Al2 Ba1 Zn2 in I4/mmm / ML-r²SCAN (remark: probably metallic, and in good metals electrons carry most of the heat) / amorphous limit of the lattice thermal conductivity 0.69 W/(m·K)
K1 Sb1 in P212121 / ML-HSE / estimated E_g^SOC 1.1 eV
As1 Pd2 Sn1 in P21/c / ML-r²SCAN / hydrostatic bulk modulus 113 GPa
Hf2 N14 Pb3 Zn11 in P-1 / ML-r²SCAN / vibrational contribution to the free energy at 1000 K -267 meV per atom